Predictions of a model fitted to DFT for materials that may not exist

[ML-DFT-HSE06] C18H8B2N4S4 in P-1: high-frequency dielectric constant = 4.12